Machine-learning estimates, not calculations

According to ML-estimated DFT-HSE06, Ga on Sr's site next to Sn on Sr's site in tetragonal SrTiO3 (I4/mcm) has a binding energy (positive if they attract) (Ga_Sr(-1) + Sn_Sr(0) → Ga_Sr–Sn_Sr(-1)) of 0.18 eV.
According to surrogate DFT-HSE06, a P_Si-Te_O pair in α-quartz SiO2 (P3_221) has a binding energy (positive if they attract) (P_Si(-1) + Te_O(0) → P_Si–Te_O(-1)) of 1.9 eV.
At the estimated DFT-HSE06 level, a Se_Si-Cr_i pair in Si shows a binding energy (positive if they attract) (Fermi level at the conduction band's bottom) of 0.98 eV.
According to ML-predicted DFT-HSE06, As on Ga's site next to Sn on Ga's site in zinc-blende GaAs (F-43m) has a binding energy (positive if they attract) (As_Ga(+1) + Sn_Ga(+1) → As_Ga–Sn_Ga(+2)) of -0.25 eV.